{"formula": "Al4GaCu8Ni3Ir2", "sg": "#148", "xc": "ML-GGA-PBEsol", "electrical resistivity at 300 K [uOhm cm]": 12.3}
{"formula": "amorphous silicon lanthanum oxide (La/(Si+La) = 0.45)", "xc": "an ML model of a learned potential", "density (d) [g/cm3]": 4.31}
{"formula": "Ta3PtC", "sg": "Cmcm", "xc": "ML-r²SCAN", "bulk elastic modulus [GPa]": 264}
{"formula": "Mn3Ti5O16", "sg": "#2", "xc": "ML-r2SCAN+U", "shear elastic modulus [GPa]": 98}
{"formula": "Zr6GaSn", "sg": "Pm-3", "case": "(111) surface", "xc": "ML-r²SCAN", "E_vac − E_F [eV]": 3.51}
{"formula": "Ga3ICl2O3", "sg": "#198", "xc": "ML-r²SCAN", "estimated E_gap [eV]": 2.60}
{"formula": "amorphous Ge–Sb–Te (26 at.% Ge, 9 at.% Sb and 65 at.% Te)", "xc": "ML-HSE06", "remark": "a learned potential made the glass", "estimated energy gap excluding band tails [eV]": 1.20}
{"formula": "FeNi48Sn7Sb8", "sg": "#63", "xc": "ML-GGA-PBEsol", "bulk elastic modulus [GPa]": 186}
{"formula": "scandium in hexagonal close-packed cobalt at 650 K", "xc": "ML-r²SCAN", "intergranular segregation free energy [eV]": -0.70}
{"formula": "MgCoAg2SnAs", "sg": "#195", "xc": "ML-r²SCAN", "E_f [eV per atom]": -0.04}
{"formula": "trigonal Ta2C(0001)/cubic Be2C(111) stack", "xc": "ML-r2SCAN+rVV10 with HSE06 band edges", "remark": "this method failed a lab check", "n-type SBH [eV]": 1.14}
{"formula": "amorphous Te23Se77", "xc": "ML-r2SCAN+D3", "remark": "a learned potential made the glass", "formation energy [eV per atom]": 0.09}